Values estimated by a neural network for known or invented materials.

Crystal  Space group  Functional  Absorptive part of the interband relative permittivity at 3 eV
InPt5Ge2  Immm  ML-r²SCAN  13.5
Ta3SiRu  Cmcm  ML-r²SCAN  19.8
TiZrNi2  P4/mmm  ML-r²SCAN  16.4
L12 CeAl3  -  ML-r²SCAN  15.2
LaIrPtIn  I-4m2  ML-r²SCAN  13.2
Hf3NiAl3Si2  P-62m  ML-r²SCAN  18.2
ZnIn2Al2  R3  ML-r²SCAN  5.71
PtSrNi2  Amm2  ML-r²SCAN  11.0
La2FeO4  I4/mmm  ML-r²SCAN  0.95
AlIr4Se8  F-43m  ML-r2SCAN+rVV10  10.8
Sr2LaGa  I4/mmm  ML-r²SCAN  4.99
ZrAgAu6  C2/m  ML-r²SCAN  14.8
Sc3IrGa5  Amm2  ML-r²SCAN  17.1
Mg8NbZn5Ga5Pd  P2/c  ML-r²SCAN  17.3
Ba2Au4InAl3  P-4m2  ML-r²SCAN  5.44
Sr2RuRh6  P-3m1  ML-r²SCAN  12.9
Au6InAl3  P2_1/m  ML-r²SCAN  9.9
Y2Ag3Si4  Fmmm  ML-r²SCAN  15.6
YTa3Ag2  Pmc21  ML-r²SCAN  14.3
CaIn12Bi3  P4/mmm  ML-r²SCAN  8.8
CuPtAgSc2  P4/nmm  ML-r2SCAN+rVV10  9.4
HfTaHg4  Immm  ML-r²SCAN  16.4
Be6Al2GePt3Rh12  C2/m  ML-r²SCAN  12.8
PdAgAuIn  F-43m  ML-r²SCAN  7.07